* KGe<sub>2</sub>P<sub>3</sub> (space group C2/c, #15): ML-r²SCAN bulk modulus 32 GPa
* ordered Hf<sub>0.5</sub>Zr<sub>0.5</sub>Ni<sub>3</sub> (space group P4/mmm, #123): ML-r²SCAN bulk modulus 196 GPa